Machine-learning estimates, not calculations

La2O3 in P-3m1, tantalum migration by the interstitial mechanism, hexagonal, charge +3 / ML-predicted HSE06 / migration barrier 1.64 eV